Machine-learning estimates, not calculations

When gallium on the hafnium site paired with lanthanum in place of one zirconium atom in Hf0.5Zr0.5O2 in hafnia's polar orthorhombic form, with Hf and Zr in alternate (001) planes is calculated with ML-HSE06, the binding energy, neutral complex from neutral partners is 1.2 eV. When the nearest-neighbour pair of Sn occupying one Al site and C at a site normally held by Al in α-Al2O3 is calculated with surrogate HSE06, the binding energy evaluated at the conduction band's bottom is 1.89 eV. When yttrium replacing a silicon atom paired with zinc at a silicon site in quartz (SiO2) (space group P3221) is calculated with estimated HSE06, the binding energy (Fermi level at mid-gap) is -0.97 eV. When the Ge_Al-Cu_i complex in rhombohedral LaAlO3 (space group R-3c) is calculated with ML-predicted HSE06, the binding energy for all-neutral constituents is 0.72 eV. When tin on the gallium site beside indium replacing a gallium atom in In0.5Ga0.5As, with In and Ga in alternate (001) planes (the real alloy is mostly random) is calculated with estimated HSE06, the neutral binding energy is -0.04 eV. When the nearest-neighbour configuration of an interstitial Ni atom and Cu at a site normally held by C in C (space group Fd-3m) is calculated with ML-estimated HSE06, the reaction energy gain for Cu_C(-2) + Ni_i(0) → Cu_C–Ni_i(-2) is 2.9 eV. We ran estimated HSE06 on Hf on Ga's site next to Zn on Ga's site in hexagonal GaN and found that its binding energy (positive if they attract) (Hf_Ga(+1) + Zn_Ga(-1) → Hf_Ga–Zn_Ga(0)) is 0.57 eV. When Zr at a site normally held by Si in the first coordination shell of Li occupying one Si site in sinoite (Si2N2O) is calculated with surrogate HSE06, the binding energy (Fermi level at the valence band's top) is 0.89 eV. When the nearest-neighbour pair of S occupying one As site and interstitial Li in zinc-blende GaAs (space group F-43m) is calculated with ML-estimated HSE06, the binding energy (positive if they attract) (Fermi level at the conduction band's bottom) is -0.03 eV. When Cd on the Ga sublattice and N on the O sublattice on neighbouring sites in β-Ga2O3 is calculated with ML-HSE06, the fixed-charge binding energy (q = +2) is 1.47 eV. When one I atom in place of a host As atom as a nearest neighbour of O substituting for As in zinc-blende AlAs is calculated with ML-predicted HSE06, the binding energy (positive if they attract) (I_As(+2) + O_As(-1) → I_As–O_As(+1)) is 1.34 eV. When the 1NN complex of an interstitial H atom with Sr substituting for Sn in rutile SnO2 (space group P42/mnm) is calculated with ML-HSE06, the binding energy (Fermi level at mid-gap) is 1.34 eV. When Be in place of one B atom paired with Sr at a B site in BN (space group F-43m) is calculated with ML-HSE06, the binding energy (positive if they attract) (Fermi level at the valence band's top) is 1.54 eV. We ran ML-HSE06 on a nearest-neighbor pair of nickel replacing a lanthanum atom and a C_La substitution in hexagonal La2O3 and found that its binding energy (Fermi level at the conduction band's bottom) is -0.56 eV. We ran surrogate HSE06 on the nearest-neighbour pair of Cl occupying one O site and Se at a site normally held by O in monoclinic ZrO2 (space group P21/c) and found that its binding energy of the pair in charge state +3 is 0.29 eV. When a complex of the C_Si substitutional defect and the F-on-Ge substitution at nearest-neighbour separation in zinc-blende SiGe (an ordered alloy) is calculated with ML-predicted HSE06, the binding energy, neutral complex from neutral partners is 1.01 eV. When the O interstitial immediately neighbouring Al at a site normally held by Si in β-Si3N4 is calculated with ML-HSE06, the binding energy of the complex formed via Al_Si(0) + O_i(+1) → Al_Si–O_i(+1) is 0.81 eV. We ran ML-HSE06 on the nearest-neighbour configuration of the Hf_i defect and one Zn atom in place of a host Hf atom in hafnon, HfSiO4 and found that its binding energy of the pair in charge state -2 is 1.45 eV. When Sc on Ge's site next to interstitial Cu in rutile GeO2 (space group P42/mnm) is calculated with surrogate HSE06, the pair binding energy for a Fermi level at the valence band's top is 0.92 eV. We ran ML-estimated HSE06 on the nearest-neighbour configuration of substitutional Ti on the Si site and substitutional Fe on the C site in 4H-SiC and found that its binding energy for all-neutral constituents is 0.85 eV. When a single Zn atom replacing Zr next to substitutional Sc on the Si site in ZrSiO4 (space group I41/amd) is calculated with ML-HSE06, the fixed-charge binding energy (q = -3) is -0.45 eV. When the 1NN complex of In at a site normally held by Ce with a single Sb atom replacing Ce in ceria (CeO2) (space group Fm-3m) is calculated with estimated HSE06, the binding energy for all-neutral constituents is 2.69 eV. When the nearest-neighbour configuration of P at a site normally held by N and a single Zn atom replacing Al in wurtzite AlN (space group P63mc) is calculated with surrogate HSE06, the complex binding energy for total charge +1 is 1.63 eV. When substitutional Ta on the Mo site next to the Li_i defect in molybdenite (MoS2) (space group P63/mmc) is calculated with ML-estimated HSE06, the defect-pair binding energy for Ta_Mo(-1) + Li_i(+1) → Ta_Mo–Li_i(0) is 0.37 eV. We ran ML-HSE06 on a nearest-neighbor pair of an oxygen interstitial and a Zn_Ge substitution in diamond-cubic Ge (space group Fd-3m) and found that its binding energy when E_F lies at mid-gap is 0.03 eV. When interstitial Fe and the N interstitial on neighbouring sites in monoclinic HfO2 is calculated with ML-HSE06, the binding energy of the -1 complex is 1.17 eV. When a Ga_Zn substitution next to a Sn_Zn substitution in zinc-blende ZnTe is calculated with ML-predicted HSE06, the binding energy when E_F lies at the conduction band's bottom is 0.15 eV. When an oxygen interstitial beside a V_B vacancy in cubic BAs is calculated with ML-estimated HSE06, the binding energy of the pair in charge state +1 is 1.56 eV. When a nearest-neighbor pair of a V_Be vacancy and gallium in place of one beryllium atom in wurtzite BeO (space group P63mc) is calculated with estimated HSE06, the complex binding energy for total charge +2 is -0.3 eV. When the 1NN complex of a vacancy on the In sublattice with C occupying one O site in bixbyite In2O3 (space group Ia-3) is calculated with ML-estimated HSE06, the stabilization energy of the pair in C_O(+2) + v_In(0) → C_O–v_In(+2) is 6.47 eV. When substitutional Ge on the Cu site paired with the Y-on-Cu substitution at nearest-neighbour distance in cuprite Cu2O is calculated with estimated HSE06, the binding energy with pair and constituents neutral is 0.13 eV. We ran ML-predicted HSE06 on the N_F substitutional defect immediately neighbouring Cu at an interstitial site in fluorite CaF2 and found that its fixed-charge binding energy (q = -1) is 2.3 eV.